These calculated values have been blurred a little, so none is exact

With approximate DFT-r2SCAN, we obtain for As migration by the interstitial mechanism in Ga2O3 (space group C2/m) (β-phase, charge +5) (remark: r2SCAN's barrier changed by +0.31 eV from the smaller supercell to the larger, so it may not be converged in the cell's size; In r2SCAN a form with the displaced host atom further from the guest, or the host further rearranged, lies up to 0.4 eV below the lowest compact form) a migration energy (E_m) parallel to [0 0 1] of 1.06 eV. With approximate DFT-r2SCAN, we obtain for Ga migration by the interstitial mechanism in HfZrO4 (space group Pc) (ordered ferroelectric, charge +1) a migration energy (E_m) parallel to [1 0 0] of 2.52 eV. Calculations on vacancy-mediated Mn diffusion on the Ni sublattice in orthorhombic NiSi (space group Pnma) with approximate DFT-r2SCAN yield a 3D migration barrier of 2.82 eV. With approximate DFT-r2SCAN, we obtain for interstitial H (H_i) diffusion in diamond-cubic C (space group Fd-3m) (q = +1) a 3D migration barrier of 0.06 eV.